Estimated by a model fitted to DFT

ML-predicted HSE06 gives a C atom occupying an Al lattice site next to an As atom occupying an O lattice site in α-Al2O3 a complex binding energy (isolated defects minus complex) for Fermi energy at the conduction band edge of 1.11 eV. surrogate HSE06 gives Ni at an interstitial site next to a vacancy on the C sublattice in 3C-SiC a complex binding energy (isolated defects minus complex) for Fermi energy at the conduction band edge of 1.9 eV. ML-predicted r²SCAN gives Mn_i migration in bixbyite In2O3 (net charge 0) a migration barrier of 0.64 eV. estimated HSE06 predicts that interstitial N next to a F atom occupying a N lattice site in alpha-GaN has a complex binding energy (isolated defects minus complex) for Fermi energy at mid-gap of 1.64 eV. ML-predicted HSE06 gives Ti on Al's site next to interstitial Li in wurtzite AlN (P63mc) a complex binding energy (isolated defects minus complex) for neutral defects of 1.83 eV. ML-HSE06 gives a Te atom occupying an O lattice site next to a C atom occupying a Hf lattice site in m-HfO2 (remark: shallow levels aren't counted) a (6+/4+) level relative to the valence band maximum of 0.86 eV. ML-estimated HSE06 gives a W atom occupying a Hf lattice site next to an Ag atom occupying a Hf lattice site in HfZrO4 (#7) (an ordered alloy) a complex binding energy (isolated defects minus complex) for (Ag_Hf-W_Hf)^{×} formed from Ag_Hf′′ + W_Hf^{••} of 0.98 eV. ML-estimated r²SCAN predicts that the Ta–vacancy pair moving on the Zr sublattice in tetragonal ZrO2 (triply negative) has a migration barrier of 3.44 eV.